Machine-learning estimates, not calculations

Pm-3m MgPd(100) on I4/mcm W2B(101) was studied in ML-predicted r²SCAN+rVV10, where its work of separation equals 3.9 J m⁻².
P6/mmm YB2(11-20) on top of Pa-3 CoS2(100) was studied in ML-predicted r²SCAN+rVV10, where its work of separation equals 3 J m⁻².
I4/mcm Mo5Ge3(101) on R3m MoS2(0001) was studied in ML-predicted r²SCAN+rVV10 (remark: this method failed a lab check: work of separation), where its work of separation equals 1 J m⁻².
Within ML-predicted r²SCAN+rVV10, Pm-3m ScPt(110) on top of P6_422 TaSi2(0001) is found to have a work of separation of 3.2 J m⁻².
Within ML-predicted r²SCAN+rVV10, Fd-3m TiW(100) [bcc (100)] on top of Cmcm Nb2B3(010) is found to have a work of separation of 6.3 J m⁻².
P6_3/mmc Re(10-11) on top of Fm-3m Co(110) was studied in ML-predicted r²SCAN+rVV10, where its work of separation equals 5.1 J m⁻².
Within ML-predicted r²SCAN+rVV10, Fm-3m ZrC(100) on Fm-3m Na2O(111) (remark: this method failed a lab check: work of separation) is found to have a work of separation of 0.6 J m⁻².
P6/mmm YB2(10-11) on top of C2/m Ni3Sn4(001) was studied in ML-predicted r²SCAN+rVV10, where its work of separation equals 2.3 J m⁻².